| compound | method | remark | ρ [g/cc] |
|---|---|---|---|
| amorphous Au58Si25Hf17 oxide | ML-r2SCAN+rVV10 | a learned potential made the glass | 7.3 |
| glassy Ge53Te35Ag12 | ML-r2SCAN+rVV10 | a learned potential made the glass | 5.9 |
| glassy Al2O3-SiO2-HfO2-ZrO2 (molar ratio 22:37.8:28:12.2) | ML-r2SCAN+rVV10 | a learned potential made the glass | 4.7 |
| glassy Te35Ge24Se23As18 | ML-r2SCAN+rVV10 | a learned potential made the glass | 4.9 |
| melt-quenched amorphous Fe69La18B13 | ML-DFT-r2SCAN | a learned potential made the glass | 6.9 |
| glassy HfO2-Sc2O3-SiO2 (molar ratio 86.6:7:6.4) | ML-r2SCAN+rVV10 | a learned potential made the glass | 8.5 |
| amorphous Hf52Ti25Si20Al3 oxide | ML-r2SCAN+rVV10 | a learned potential made the glass | 6.5 |
| glassy Al0.73B0.27O1.21N0.2 | ML-r2SCAN+rVV10 | a learned potential made the glass | 2.9 |